crystal & method & remark & energy of formation [eV/atom] \\
\hline
amorphous As87Sr13 oxide & ML-DFT-r2SCAN & a learned potential made the glass & -1.93 \\
amorphous Sr39Y31Sb16Mg14 oxide & ML-DFT-r2SCAN & a learned potential made the glass & -3.00 \\